Ni2Sb2IrRh (P3m1, no. 156) was studied in ML-r2SCAN, where its ΔH_f equals -0.14 eV atom⁻¹.